{"formula": "Hg₀.₆₂₅Mg₀.₃₇₅Se₀.₁₂₅Te₀.₈₇₅/InₓGa₁₋ₓAs (x = 0.5) heterojunction, pseudomorphic on GaSb(001)", "xc": "ML-HSE06+SOC", "remark": "this method failed a lab check", "CBM of the second layer relative to the first layer [eV]": -0.42}
{"formula": "CoAl deposited on amorphous SiO₂", "xc": "ML-r2SCAN meta-GGA", "remark": "a learned potential made the glass; this method failed a lab check", "effective work function of the metal on the dielectric [eV]": 4.05}
{"formula": "Cs₂NiZrMo₄O₁₆", "sg": "#12", "case": "(100) facet", "xc": "ML-r2SCAN+rVV10", "ionization energy [eV]": 6.13}
{"formula": "scandium orthoarsenate", "sg": "#13", "case": "(11-1) facet", "xc": "ML-r2SCAN meta-GGA", "ionization energy [eV]": 7.78}
{"formula": "La₂Mn₄Ir₂Pd₂S₁₇", "sg": "#115", "xc": "ML-r2SCAN+rVV10", "modulus of rigidity (G) [GPa]": 28.3}
{"formula": "Pt₂GeS₆", "sg": "#12", "case": "Va_S", "xc": "ML-HSE06 hybrid DFT", "remark": "further charges may be stable", "(0/-) acceptor level above the valence band [eV]": 1.61}
{"formula": "Na/BeTe(001)", "xc": "ML-r2SCAN meta-GGA", "interfacial energy γ [J/m²]": -1.90}
{"formula": "Zr₄CS", "sg": "#12", "case": "(20-1) facet", "xc": "ML-DFT (PBEsol)", "work function [eV]": 3.99}
{"formula": "Zn2Mn3BiO8", "sg": "Pc", "xc": "ML-r2SCAN meta-GGA", "modulus of rigidity (G) [GPa]": 53}
{"formula": "CaBi2Se4", "sg": "P21/m", "case": "temperature: 300", "xc": "ML-r2SCAN+rVV10", "isotropic average of the lattice thermal conductivity tensor at 300 K without isotopic disorder (phonon Boltzmann equation, r2SCAN meta-GGA) [W m-1 K-1]": 1.05}
{"formula": "Sr2BiOsO6", "sg": "C2/m", "xc": "ML-r2SCAN meta-GGA", "hole mass [m_e]": 1.62}
{"formula": "glassy Ta₂O₅–Nb₂O₅–La₂O₃ (57 mol% Ta₂O₅, 32 mol% Nb₂O₅, 11 mol% La₂O₃)", "xc": "ML-r2SCAN meta-GGA", "remark": "a learned potential made the glass", "ε(0)": 20.4}